Compound & Space group & Method & Result \\
\hline
tetragonal Mg$_2$ZrNi & P4mm, No. 99 & ML-DFT-r2SCAN & intraband plasma frequency 4.2 eV \\
orthorhombic Ca$_6$Ag$_5$Ge & Immm, No. 71 & ML-DFT-r2SCAN & intraband plasma frequency 3.9 eV \\
tetragonal Co$_2$Rh & I4/mmm, No. 139 & ML-DFT-r2SCAN & intraband plasma frequency 6.6 eV \\
tetragonal BaYPd$_2$As$_2$ & P4mm, No. 99 & ML-DFT-r2SCAN & intraband plasma frequency 3.1 eV \\
orthorhombic FeCu$_5$Au$_6$ & Immm, No. 71 & ML-DFT-r2SCAN & intraband plasma frequency 5.9 eV \\
monoclinic ZnGa$_{17}$N$_{18}$ & Cm, No. 8 & ML-DFT-r2SCAN & intraband plasma frequency 2.1 eV \\
Sr5InAl2 & I4/mcm & ML-DFT-r2SCAN & intraband plasma frequency 1.9 eV \\
tetragonal SrIn$_2$Al$_2$ & I4/mmm, No. 139 & ML-DFT-r2SCAN & intraband plasma frequency 4.5 eV \\
tetragonal TiNiP$_2$ & P4$_2$nm, No. 102 & ML-DFT-r2SCAN & intraband plasma frequency 3.5 eV \\
CuRu4 & P3112 & ML-r2SCAN, from the Fermi surface & average plasma frequency 5.1 eV \\
monoclinic Ti$_2$Pd$_3$Cu$_4$ & C2/m, No. 12 & ML-DFT-r2SCAN & intraband plasma frequency 3.2 eV \\
TiTaC2 & R-3m & ML-r2SCAN, from the Fermi surface & average plasma frequency 6.3 eV \\
orthorhombic Rh$_5$AlGa$_6$ & Immm, No. 71 & ML-DFT-r2SCAN & intraband plasma frequency 4.4 eV \\
trigonal Mn$_5$Pt$_6$Al & P$\bar{3}$m1, No. 164 & ML-DFT-r2SCAN & intraband plasma frequency 3.5 eV \\
Ce2CuSn2Pt & Pm & ML-DFT-r2SCAN & intraband plasma frequency 1.2 eV \\
hexagonal MgPt$_3$ & P6$_3$/mmc, No. 194 & ML-DFT-r2SCAN & intraband plasma frequency 4.7 eV \\
trigonal Y$_8$In$_3$Ga$_{11}$Cu$_4$Rh$_{12}$ & P3m1, No. 156 & ML-DFT-r2SCAN & intraband plasma frequency 3.3 eV \\
hexagonal Ti$_2$Co$_3$Si & P6$_3$/mmc, No. 194 & ML-DFT-r2SCAN & intraband plasma frequency 3.2 eV \\
LaPtAu & C2/m & ML-DFT-r2SCAN & intraband plasma frequency 3.7 eV \\
monoclinic OPd$_8$As$_2$ & Cm, No. 8 & ML-DFT-r2SCAN & intraband plasma frequency 3.0 eV \\
orthorhombic Ba$_3$Ti$_8$Al$_4$Pt$_3$ & Pmma, No. 51 & ML-DFT-r2SCAN & intraband plasma frequency 1.8 eV \\
orthorhombic Ba$_3$AlV$_6$F$_{22}$ & Pmm2, No. 25 & ML-DFT-r2SCAN & intraband plasma frequency 0.4 eV \\
trigonal HfNbTe$_4$ & P$\bar{3}$m1, No. 164 & ML-DFT-r2SCAN & intraband plasma frequency 2.9 eV \\
BaAl2As3Ir3Pt4 & Imm2 & ML-DFT-r2SCAN & intraband plasma frequency 3.2 eV \\